Values estimated by a neural network for materials that may not exist:

Y2AgIn2 in P21/m, (010) surface by an ML model of the study of adsorption in HSE06+D4 (starting from r2SCAN's structures) → S* adsorption energy ΔE_ads (hybrid DFT, HSE06+D4) -3.27 eV
Nb2MnO3 in P-62m by ML-r2SCAN, quasi-harmonic to first order → direction-averaged linear expansion coefficient αL(300 K) computed with the r2SCAN functional 7.0 ppm/°C
LiFeV2O7 in P-1, (010) face, from the bulk band edges by ML-r2SCAN+U → VBM depth below vacuum 7.70 eV
amorphous silicon boron aluminum oxynitride (Si0.64B0.19Al0.17O0.56N0.84) by ML-r2SCAN meta-GGA (remark: a learned potential made the glass) → εs 6.90
HgCaF4 in C2/c by ML-HSE06 hybrid DFT → predicted energy band gap 4.52 eV
GaAs1−xSbx (x = 0.75)/In0.3125Al0.6875As0.875Sb0.125 (substrate: GaAs(001)) by ML-HSE06+SOC (remark: this method failed a lab check) → valence band offset ΔEv (positive if lower in In0.3125Al0.6875As0.875Sb0.125) 0.92 eV
3C-SiC (001)/Ti2N interface by ML-r2SCAN with HSE06 band edges (remark: this method failed a lab check) → n-SBH 0.37 eV
LaAlxSc1−xO3 (x = 0.5)/SrxPb1−xSnO3 (x = 0.5) (substrate: PbSnO3(001)) by an ML model of a dielectric-dependent hybrid+SOC (remark: this method failed a lab check) → valence band offset ΔEv (positive if lower in Sr0.5Pb0.5SnO3) -0.49 eV
SiGe (001)/Er2Pt interface by ML-r2SCAN with HSE06 band edges (remark: this method failed a lab check; 4f levels left out) → n-SBH 0.32 eV
NdHf4CdN7 in Pc by ML-r2SCAN meta-GGA → hole mass 1.16 m₀
TcCd11As24 in C222, temperature: 300 by ML-r2SCAN meta-GGA → directionally averaged lattice thermal conductivity κl at 300 K for a monoisotopic composition (Peierls–Boltzmann equation, r2SCAN) 2.01 W/m-K
LiBi22Sb7Te42Se2 in P321 by ML-HSE06 hybrid DFT → predicted energy band gap 0.79 eV
NaTa0.25Nb0.75O3/PbHfO3 on NdGaO3(001) by an ML model of a dielectric-dependent hybrid+SOC (remark: this method failed a lab check) → conduction band offset ΔEc (positive if lower in NaTa0.25Nb0.75O3) 0.53 eV
BeGa6Se5S3 in P-4m2 by ML-r2SCAN meta-GGA → shear modulus 24.8 GPa
Si1−xGex (x = 0.1875)/Si1−xGex (x = 0.21875) (substrate: GaP0.875Sb0.125(110)) by ML-HSE06+SOC (remark: this method failed a lab check) → valence band offset ΔEv (positive if lower in Si0.78125Ge0.21875) -0.01 eV
OsGe in Pm-3m, V_{Ge}^{0} defect, Ge-rich conditions by ML-r2SCAN meta-GGA → defect formation enthalpy ΔHf -0.09 eV
Bi (0001)–zircon-type ZrSiO4 (100) interface by ML-r2SCAN+rVV10 with HSE06 band edges → n-SBH 1.91 eV
SrPbO2 in C2/c, (010) face, from the bulk band edges by ML-HSE06 hybrid DFT → VBM depth below vacuum 4.30 eV
ZnHf(BO3)2 in R-3, absolute temperature 300 K by ML-r2SCAN meta-GGA → lattice thermal conductivity κ_pure of isotopically pure material 6.0 W/m-K
Eu6Bi2PdAu in C2/m, (31-1) face by ML-r2SCAN+rVV10 → surface energy per unit area 0.69 J/m²
Ga7GeAs3Se4 in Pm by ML-r2SCAN+rVV10 → predicted energy band gap 0.98 eV
LuGa6CuSiGe3Se7 in I-4 by ML-r2SCAN+rVV10 (remark: without LO-TO splitting) → highest phonon wavenumber at q = 0 (without LO–TO splitting) 363 cm⁻¹
Ag (001)–Mo-terminated A15-type Mo3Si (001) interface by ML-r2SCAN+rVV10 (remark: this method failed a lab check) → work of separation 2.50 J/m²
crystalline MoW deposited on a-HfO2 by ML-r2SCAN meta-GGA (remark: a learned potential made the glass; this method failed a lab check) → metal gate effective work function 3.95 eV